formula, space group, system, theory, result
Pd₃ScSb₂(201) surface, C2/m, -, an ML model of the study of adsorption in HSE06 (starting from r²SCAN's structures), DFT-HSE06 adsorption energy of atomic sulfur -1.34 eV
Bi₂SiTe₅(010) surface, Cmc2₁, -, ML-r2SCAN meta-GGA, r²SCAN adsorption energy of H 0.81 eV
ScNb4S8, P63/mmc, (0001) surface, ML-RPBE, O adsorption energy (RPBE) -0.21 eV
Ga₂ThSb₂(100) surface, P2/m, -, ML-RPBE, C adsorption energy (RPBE) 3.61 eV